ML-hybrid DFT (HSE06) predicts that RbNaNpBr6 [P-31c, No. 163] has a predicted least direct gap of 3.28 eV.
ML-DFT (r2SCAN) predicts that AlTi2V2O8 [Imm2, No. 44] has a largest spin moment within a sphere of 1.78 μB.
ML-DFT (r2SCAN) gives Ti4Zn [I4/m, No. 87] a plasmonic quality −ε1/ε2 at 633 nm of 0.10.
ML-DFT (r2SCAN) gives Ce2Rh3Ge5 [P-6m2, No. 187] a spin polarisation at Fermi level of 25 %.